At the ML-DFT (r2SCAN) level, a neutral nickel-site vacancy (V<sub>Ni</sub>) in intermetallic YbNi<sub>4</sub>In (C222<sub>1</sub>, orthorhombic) (μ_Ni at the Ni-rich limit) shows a ΔE<sub>f</sub> of 0.75 eV.
According to ML-DFT (r2SCAN), a neutral B vacancy in Cs2KIn4B4N4 (P-6m2) (B-rich) has a ΔE<sub>f</sub> of 4.80 eV.
At the ML-DFT (r2SCAN) level, a neutral Ge vacancy in GeSi2Se6 (C2/c) (Ge-rich) shows a ΔE<sub>f</sub> of 2.05 eV.
According to ML-r2SCAN+rVV10, a neutral tellurium-site vacancy (V<sub>Te</sub>) in Sr<sub>11</sub>As<sub>4</sub>Te<sub>5</sub> (Cc, monoclinic) (μ_Te at the Te-rich limit) has a ΔE<sub>f</sub> of 4.56 eV.
According to ML-DFT (r2SCAN), a neutral molybdenum-site vacancy (V<sub>Mo</sub>) in molybdenum platinum boride MoPtB (Pnma, orthorhombic) (μ_Mo at the Mo-rich limit) has a ΔE<sub>f</sub> of 1.52 eV.
At the ML-DFT (r2SCAN) level, a neutral nitrogen-site vacancy (V<sub>N</sub>) in calcium manganese nitride Ca<sub>3</sub>MnN<sub>3</sub> (R-3c, rhombohedral) (μ_N at the N-rich limit) shows a ΔE<sub>f</sub> of 2.51 eV.
According to ML-DFT (r2SCAN), a neutral strontium-site vacancy (V<sub>Sr</sub>) in strontium nickel germanide SrNiGe<sub>2</sub> (Cmcm, orthorhombic) (μ_Sr at the Sr-rich limit) has a ΔE<sub>f</sub> of 3.60 eV.
At the ML-DFT (r2SCAN) level, a neutral aluminum-site vacancy (V<sub>Al</sub>) in intermetallic YMg<sub>8</sub>Al<sub>4</sub> (I4/mmm, tetragonal) (μ_Al at the Al-rich limit) shows a ΔE<sub>f</sub> of 0.88 eV.
According to ML-DFT (r2SCAN), a neutral tin-site vacancy (V<sub>Sn</sub>) in intermetallic Sr<sub>3</sub>CaSn<sub>2</sub> (Ibam, orthorhombic) (μ_Sn at the Sn-rich limit) has a ΔE<sub>f</sub> of 3.06 eV.
According to ML-DFT (r2SCAN), a neutral fluorine-site vacancy (V<sub>F</sub>) in lithium thallium fluoride LiTlF<sub>4</sub> (P6<sub>3</sub>mc, hexagonal) (μ_F at the F-rich limit) has a ΔE<sub>f</sub> of 2.86 eV.
According to ML-DFT (r2SCAN), a neutral nitrogen-site vacancy (V<sub>N</sub>) in CZr<sub>4</sub>N<sub>6</sub> (Cmcm, orthorhombic) (μ_N at the N-rich limit) has a ΔE<sub>f</sub> of 1.52 eV.
At the ML-DFT (r2SCAN) level, a neutral palladium-site vacancy (V<sub>Pd</sub>) in intermetallic TiMo<sub>2</sub>InPd<sub>2</sub> (P6<sub>3</sub>/mmc, hexagonal) (μ_Pd at the Pd-rich limit) shows a ΔE<sub>f</sub> of 1.82 eV.
According to ML-DFT (r2SCAN), a neutral O vacancy in BeSe2O5 (P-1) (O-rich) has a ΔE<sub>f</sub> of 2.30 eV.
At the ML-DFT (r2SCAN) level, a neutral scandium-site vacancy (V<sub>Sc</sub>) in intermetallic Sc<sub>3</sub>NiZn<sub>2</sub> (P4/mmm, tetragonal) (μ_Sc at the Sc-rich limit) shows a ΔE<sub>f</sub> of 2.13 eV.
At the ML-DFT (r2SCAN) level, a neutral cobalt-site vacancy (V<sub>Co</sub>) in C<sub>16</sub>H<sub>16</sub>CoN<sub>2</sub>O<sub>4</sub> (P-1, triclinic) (μ_Co at the Co-rich limit) shows a ΔE<sub>f</sub> of 2.86 eV.
According to ML-DFT (r2SCAN), a neutral silver-site vacancy (V<sub>Ag</sub>) in silver tantalum telluride Ag<sub>3</sub>TaTe<sub>4</sub> (P-43m, cubic) (μ_Ag at the Ag-rich limit) has a ΔE<sub>f</sub> of 0.80 eV.
At the ML-DFT (r2SCAN) level, a neutral silicon-site vacancy (V<sub>Si</sub>) in strontium iridium silicide SrIr<sub>3</sub>Si<sub>2</sub> (P-6m2, hexagonal) (μ_Si at the Si-rich limit) shows a ΔE<sub>f</sub> of 3.44 eV.
At the ML-DFT (r2SCAN) level, a neutral O vacancy in SrY7Al8O24 (Pm-3m) (O-rich) shows a ΔE<sub>f</sub> of 0.20 eV.
At the ML-DFT (r2SCAN) level, a neutral nitrogen-site vacancy (V<sub>N</sub>) in strontium magnesium hafnium nitride SrMgHf<sub>2</sub>N<sub>4</sub> (R-3m, rhombohedral) (μ_N at the N-rich limit) shows a ΔE<sub>f</sub> of 3.42 eV.
At the ML-DFT (r2SCAN) level, a neutral thorium-site vacancy (V<sub>Th</sub>) in intermetallic ThCo<sub>4</sub>Pb (I-4m2, tetragonal) (μ_Th at the Th-rich limit) shows a ΔE<sub>f</sub> of 3.06 eV.
According to ML-DFT (r2SCAN), a neutral yttrium-site vacancy (V<sub>Y</sub>) in intermetallic Y<sub>3</sub>Ni<sub>6</sub>Zn<sub>5</sub> (Immm, orthorhombic) (μ_Y at the Y-rich limit) has a ΔE<sub>f</sub> of 3.15 eV.
At the ML-r2SCAN+rVV10 level, a neutral bismuth-site vacancy (V<sub>Bi</sub>) in intermetallic SrAg<sub>3</sub>Bi<sub>5</sub> (Cmcm, orthorhombic) (μ_Bi at the Bi-rich limit) shows a ΔE<sub>f</sub> of 0.46 eV.
According to ML-DFT (PBEsol), a neutral palladium-site vacancy (V<sub>Pd</sub>) in intermetallic ScPd<sub>3</sub>Sn (Pnma, orthorhombic) (μ_Pd at the Pd-rich limit) has a ΔE<sub>f</sub> of 1.21 eV.
At the ML-DFT (r2SCAN) level, a neutral platinum-site vacancy (V<sub>Pt</sub>) in intermetallic YPt<sub>3</sub> (Pm-3m, cubic) (μ_Pt at the Pt-rich limit) shows a ΔE<sub>f</sub> of 1.44 eV.